Properties predicted by machine learning (not first-principles results):

Calculations on the (112) surface of tetragonal CaZn2V2 in No. 139 with ML-DFT-r2SCAN yield a work function of 3.62 eV.